Machine-learning estimates, not calculations

| crystal | theory | remark | work of separation [J/m²] |
|---|---|---|---|
| Nb (110) with a HfMo<sub>2</sub> (110) overlayer | estimated r²SCAN+rVV10 | - | 4.48 |
| wurtzite CuI (10-10) with a Ta<sub>4</sub>N<sub>5</sub> (100) overlayer | estimated r²SCAN+rVV10 | this method failed a lab check: work of separation | 1.26 |
| monoclinic Al<sub>2</sub>O<sub>3</sub> (100) with a LaH<sub>2</sub> (111) overlayer | estimated r²SCAN+rVV10 | this method failed a lab check: work of separation | 0.55 |
| LiBr (100) with a Nb<sub>3</sub>Te (110) overlayer | estimated r²SCAN+rVV10 | this method failed a lab check: work of separation | 0.69 |
| Pm (0001) with a Mo<sub>3</sub>Si (100) overlayer | estimated r²SCAN+rVV10 | - | 3.13 |
| Y<sub>2</sub>Si<sub>2</sub>O<sub>7</sub> (110) with a NbSe<sub>3</sub> (10-1) overlayer | estimated r²SCAN+rVV10 | this method failed a lab check: work of separation | 0.42 |
| SrMg<sub>2</sub>Sb<sub>2</sub> (0001) with a Cd (0001) overlayer | estimated r²SCAN+rVV10 | this method failed a lab check: work of separation | 0.73 |
| F-43m ErNiSb(110) on Pnnm OsP2(010) | estimated r²SCAN+rVV10 | - | 2.13 |
| TaB<sub>2</sub> (10-11) with a Nb<sub>2</sub>B<sub>3</sub> (010) overlayer | estimated r²SCAN+rVV10 | - | 3.75 |
| MgS (100) with a ZrSi<sub>2</sub> (021) overlayer | estimated r²SCAN+rVV10 | this method failed a lab check: work of separation | 0.4 |
| Bi<sub>2</sub>SiO<sub>5</sub> (100) with a HfGeTe<sub>4</sub> (010) overlayer | estimated r²SCAN+rVV10 | - | 0.16 |
| t-HfO<sub>2</sub> (001) with a CaSO<sub>4</sub> (010) overlayer | estimated r²SCAN+rVV10 | - | 0.7 |
| HfN (100) with a Ti<sub>2</sub>O<sub>3</sub> (11-20) overlayer | estimated r²SCAN+rVV10 | - | 1.79 |
| Al(001) on Bi2O3(−101) (bismite structure) | estimated r²SCAN+rVV10 | this method failed a lab check: a work of adhesion's change between two substrates | 1.11 |
| NbFeSb (110) with a RuO<sub>2</sub> (101) overlayer | estimated r²SCAN+rVV10 | this method failed a lab check: work of separation | 2.95 |
| YOF (0001) with an Ir (100) overlayer | estimated r²SCAN+rVV10 | this method failed a lab check: work of separation | 0.47 |
| SrAg<sub>5</sub> (10-10) with an Y<sub>2</sub>C (10-14) overlayer | estimated r²SCAN+rVV10 | - | 1.91 |
| O-terminated PdCoO<sub>2</sub> (0001)–Pb (111) interface | estimated r²SCAN+rVV10 | this method has passed no lab check, and failed one on pairs that react | 2.47 |
| Ni<sub>2</sub>Ge (001) with a LaRu<sub>2</sub> (100) overlayer | estimated r²SCAN+rVV10 | - | 3.63 |
| NaInS<sub>2</sub> (10-11) with a ZnCO<sub>3</sub> (10-14) overlayer | estimated r²SCAN+rVV10 | - | 0.43 |
| P63/mcm Ti5Si3(10-10) on Pnnm Zr2Se(100) | estimated r²SCAN+rVV10 | - | 2.55 |
| Ca<sub>3</sub>VN<sub>3</sub> (010) with a ScPt<sub>3</sub> (111) overlayer | estimated r²SCAN+rVV10 | this method failed a lab check: work of separation | 1.86 |
| Na<sub>3</sub>OCl (110) with a CaTiO<sub>3</sub> (100) overlayer | estimated r²SCAN+rVV10 | - | 0.62 |
| KTaO<sub>3</sub> (110)–La (001) interface | estimated r²SCAN+rVV10 | this method failed a lab check: a work of adhesion's change between two substrates | 1.74 |